# Properties predicted by machine learning for known or invented materials

formula	theory	remark	electron barrier from the first layer into the second [eV]
Ge0.53125Si0.46875/Al0.25In0.75P, strained to GaAs (110)	ML-HSE06 + spin-orbit coupling	this method failed a lab check	0.29
In0.1875Al0.1875Ga0.625N/Zn0.875Cd0.125O, strained to ZnO (0001)	ML-HSE06 + spin-orbit coupling	this method failed a lab check	-0.39
Zn0.5Hg0.5Te/Al0.5625In0.4375Sb, strained to In0.375Al0.625As (001)	ML-HSE06 + spin-orbit coupling	this method failed a lab check	0.28
AlAs0.1875P0.1875Sb0.625/In0.5Al0.1875Ga0.3125As, strained to InP (001)	ML-HSE06 + spin-orbit coupling	this method failed a lab check	-0.65